crystal & symmetry & case & method & remark & result \\
\hline
C18H16MgF14O2 & P-1 & (2-10) surface, from the bulk band edges & ML-r2SCAN+rVV10 & - & E_vac − E_VBM 6.31 eV \\
trigonal TiS2 (0001) on rhombohedral AlF3 (10-14) & - & - & ML-r2SCAN+rVV10 & this method failed a lab check & work of separation per unit area 0.18 J m⁻² \\
a-Na2O-SnO2-Al2O3-HfO2 (molar ratio 29.9:43.3:19.4:7.5) & - & - & ML-DFT (r2SCAN) & a learned potential made the glass & static dielectric constant ε0 10.5 \\
monoclinic Cu2ZnSnSeS3 & #8 & at a temperature of 300 K & ML-DFT (r2SCAN) & - & κL (isotopically pure) 8.3 W m-1 K-1 \\